Surrogate-model predictions

ML-predicted r²SCAN+rVV10 predicts that rhombohedral LaCuO₃(11-20)/monoclinic strontium metaniobate (010) (remark: this method failed a lab check: work of separation) has an ideal work of separation of 1.94 J/m^2.